crystal & case & functional & enthalpy of solution from the pure element [eV] \\
\hline
body-centered cubic molybdenum & isolated Si impurity & ML-r2SCAN meta-GGA & -0.54 \\